Machine-learning estimates, not calculations

{"formula": "monoclinic HfO2", "sg": "P2_1/c, monoclinic", "case": "Ti_Hf–Na_Hf complex", "xc": "estimated hybrid DFT (HSE06)", "remark": "shallow levels aren't counted", "(3-/4-) defect level above the top of the valence band [eV]": 4.68}
{"formula": "4H-SiC", "case": "Cl_Si–Cd_Si complex", "xc": "surrogate hybrid DFT (HSE06)", "binding energy of the complex (Cd_Si^2- + Cl_Si^+ ⇌ (Cd_Si–Cl_Si)^-, > 0 is attractive) [eV]": 1.5}
{"formula": "baddeleyite (ZrO2)", "case": "Si_O–F_O complex", "xc": "estimated hybrid DFT (HSE06)", "remark": "shallow levels aren't counted", "(5+/3+) defect level above the top of the valence band [eV]": 2.69}
{"formula": "alpha-Al2O3", "case": "vanadium in an interstitial position complexed with barium replacing aluminum", "xc": "ML-estimated hybrid DFT (HSE06)", "remark": "shallow levels aren't counted", "(+/0) defect level above the top of the valence band [eV]": 4.69}